Estimated by a model fitted to DFT

Calculations on one Cd atom in place of a host Hf atom next to a single Na interstitial in monoclinic HfO2 with ML-predicted HSE06 (remark: shallow levels aren't counted) yield a E(0/-1) − E_VBM of 0.85 eV.